{"formula": "GaAs0.875P0.125/In0.0625Ga0.9375As0.1875P0.8125 on Ge(110)", "xc": "ML-HSE06 + SOC", "remark": "this method failed a lab check", "valence band discontinuity ΔE_v (positive if higher in GaAs0.875P0.125) [eV]": 0.2}
{"formula": "Y3Zr5N8", "sg": "#166", "xc": "ML-r2SCAN", "formation energy from the elements [eV atom⁻¹]": -2.0}
{"formula": "Zr2Mo2C3", "sg": "#166", "case": "(10-17) surface plane", "xc": "ML-RPBE", "RPBE adsorption energy of OH [eV]": -1.4}
{"formula": "Al4SiSb2Se", "sg": "#121", "xc": "ML-r2SCAN+rVV10", "isotopically pure average lattice thermal conductivity at 300 K (r2SCAN, BTE) [W/m-K]": 21}
{"formula": "film of Mg3La on 4H-SiC(0001)", "xc": "ML-r2SCAN with HSE06 band edges", "remark": "this method failed a lab check", "n-type Schottky barrier [eV]": 1.1}
{"formula": "YCu4P2", "sg": "#166", "xc": "ML-revTPSS", "predicted energy band gap [eV]": 0.0}
{"formula": "BaAgS2", "sg": "#12", "case": "300 K", "xc": "ML-r2SCAN", "monoisotopic lattice thermal conductivity [W/m-K]": 1.1}
{"formula": "Si0.71K0.17Zr0.12O0.783N0.641 glass", "xc": "ML-r2SCAN+rVV10", "remark": "a learned potential made the glass", "Young's modulus E [GPa]": 102}
{"formula": "Ta2Se3", "sg": "#139", "xc": "ML-r2SCAN", "predicted energy band gap [eV]": 0.0}
{"formula": "KZnP", "sg": "#187", "case": "(0001) surface plane", "xc": "ML-r2SCAN+rVV10", "valence band maximum below the vacuum level [eV]": 1.2}
{"formula": "cubic Ir(110)/trirutile ZnSb2O6(100)", "xc": "ML-r2SCAN+rVV10 with HSE06 band edges", "remark": "this method failed a lab check", "n-type Schottky barrier [eV]": 0.2}
{"formula": "Se20H24Ta2O14Rb2", "sg": "#2", "case": "(11-2) surface plane, from the bulk band edges", "xc": "ML-r2SCAN+rVV10", "valence band maximum below the vacuum level [eV]": 5.4}